Surrogate-model predictions for possibly hypothetical materials.

Within ML-r²SCAN+U, PdPO4·H2O in C2/c is found to have an effective mass (holes) of 4.3 m0.

Within ML-r2SCAN meta-GGA, a-Mo$_{53}$W$_{31}$Zr$_{16}$ (remark: a learned potential made the glass) is found to have an E$_{form}$ of 0.31 eV/atom.

O-site N in CaGeO$_5$Si in C2/c (optimal growth conditions for forming the defect) was studied in ML-r²SCAN with HSE06 band edges (remark: further charges may be stable), where its formation energy ΔE$_f$ with the Fermi level at the center of the bandgap equals 2.86 eV.

Se-site N in CuGeSe$_7$Y$_3$ in P6$_3$ was studied in ML-DD-RSH-CAM (remark: further charges may be stable), where its acceptor ionization energy (1−/0) equals 0.63 eV.

Within ML-r2SCAN meta-GGA, the (100) surface of Pt2AuAl in P4/nmm is found to have an E$_{vac}$ − E$_F$ of 4.95 eV.

the Ti$_2$CCl$_2$–ML GaSe interface was studied in ML-r²SCAN+rVV10 with HSE06 band edges (remark: this method failed a lab check), where its barrier height Φ$_{Bn}$ equals 1.36 eV.

Within ML-r²SCAN+rVV10, HgTeTl$_2$ in P4/mmm is found to have an estimated energy band gap of 0.00 eV.

Within ML-r2SCAN meta-GGA, Li2HfTeSe6 in R3 is found to have a high-frequency dielectric constant ε$_∞$ (r2SCAN) of 11.5.

Within ML-HSE06 hybrid DFT, CaI$_3$Pr$_3$ in C222$_1$ (remark: 4f levels left out) is found to have an estimated energy band gap of 0.00 eV.

C$_{13}$H$_{12}$ClNO$_2$ in P$\bar{1}$ was studied in ML-r²SCAN+rVV10, where its estimated energy band gap equals 2.86 eV.

The O self-interstitial in Al$_2$O$_6$W in I$\bar{4}$ (optimal growth conditions for forming the defect) was studied in ML-r²SCAN with HSE06 band edges (remark: further charges may be stable), where its formation energy ΔE$_f$ with the Fermi level at the center of the bandgap equals 2.61 eV.

monolayer SnSe2 on NbSe2 was studied in ML-r²SCAN+rVV10, where its work per unit area to rigidly separate the interface equals 0.25 J/m².

a Ge$_2$N$_2$O(40$\bar{3}$) slab in C2/m was studied in ML-r2SCAN meta-GGA, where its specific surface energy equals 1.32 J/m².

BeKSb in P4/nmm was studied in ML-HSE06+D3, where its estimated energy band gap equals 1.31 eV.

melt-quenched amorphous Ge$_{45}$Te$_{42}$As$_{13}$ was studied in ML-r²SCAN+rVV10 (remark: a learned potential made the glass), where its elastic modulus equals 30.8 GPa.

CaP$_4$Rh$_6$ in P$\bar{6}$m2 was studied in ML-r2SCAN meta-GGA, where its electron-phonon resistivity at 300 K equals 64 μΩ·cm.

Within ML-HSE06 hybrid DFT, Rb2KMnF6 in I4/mmm is found to have an electronic contribution to the dielectric constant of 2.10.

Within ML-r²SCAN+rVV10, SrBi$_2$Ta$_2$O$_9$(100) (Cmc2$_1$)/CoAl$_2$O$_4$(110) (Fd$\bar{3}$m), fit 2 (remark: this method failed a lab check) is found to have an interface separation energy of 2.24 J/m².

Within ML-PBEsol+SOC, MgSiV in P4/nmm is found to have an electron-phonon resistivity at 300 K of 27.3 μΩ·cm.

Within ML-r2SCAN meta-GGA, Tl in Al at 550 K is found to have a grain boundary segregation free energy of -0.76 eV.

Within ML-r2SCAN meta-GGA, amorphous Al70La21Si9 oxide (remark: a learned potential made the glass) is found to have a dielectric constant κ (static) of 11.5.

A neutral Rh vacancy in Sr2CrNbRh6 in I4/m (Rh-rich) was studied in ML-r2SCAN meta-GGA, where its defect formation energy equals 1.35 eV.

Within ML-r2SCAN meta-GGA, crystalline IrMo on an amorphous HfO$_2$ substrate, interfacial oxygen 2 nm⁻² (remark: a learned potential made the glass; this method failed a lab check) is found to have an effective work function of 4.61 eV.

Pd6Zn5As in Immm was studied in ML-r2SCAN meta-GGA, where its incompressibility equals 154 GPa.